Estimates, from a fitted model

# ML-estimated bandgap [electron-volts]; ML-estimated volume per atom [Å³ per atom]; ML-estimated total thermal conductivity [W/(m K)]
K3Nb6SbO18: 3.31 14.4 1.46
YFe0.96Ca0.04O3: 2.16 11.3 5.1
BiBSeSO: 1.59 21 1.31
CsPbI2.16Cl0.84: 1.96 43 0.252
TeOsP: 0.88 18.4 12.0
CsSb6F19: 5.28 17.3 0.81
LiIn0.75Al0.25Te2: 1.94 31 2.19
Al2Ag2Pt3Se7: 1.19 22 0.77
Sn0.95Fe0.05Se: 0.77 27 1.21
Ho2ZnS4: 2.83 24 2.77
Fe0.99Co0.01Se: 0.89 19.2 4.64
SnH5CCl2.64Br0.36N2: 3.25 15.6 1.01
AgGaBr4: 3.90 31 0.434
LiPrS2: 2.87 21 1.73
BaCo(GeO3)2: 3.03 13.9 2.30
Na1.5Li1.5SbO4: 4.36 10.9 2.70
Ba0.85O3SnSr0.15: 3.49 13.9 5.2
BaAl2GeS6: 3.53 23 1.01
Ba2HgSe3: 1.97 32 0.60
Ga0.07Si0.93V4S8: 0.44 17.3 2.13
Na2S0.92Br0.08O4: 6.37 12.8 2.00
KYGeSe0.6S3.4: 2.84 26 1.30
SrTe0.28P6.72: 1.66 23 2.17
YSi5Ag3O13: 4.25 13.4 1.63